Crystal; Space group; Method; Result
Na4 S1 Se4 W1(011) surface; Pna21, orthorhombic; ML-r2SCAN; γ_surf 0.20 J/m²
CaPdSc; Pnma; ML-r2SCAN; formation energy -0.59 eV per atom
Nd1 Si4 Sr1; I-4m2, tetragonal; ML-r2SCAN; ω_p 4.06 eV
Sr2NaRuO6; R3; ML-r2SCAN; shear elastic modulus 33.5 GPa